Calculated results with some random noise added

crystal  space group  system  functional  energy barrier for migration along [0 0 1] [eV]
HfO2  Pca21  S migration by the vacancy mechanism, polar orthorhombic, on O's site, paired with a vacancy of O, charge +2  approximate r²SCAN  1.18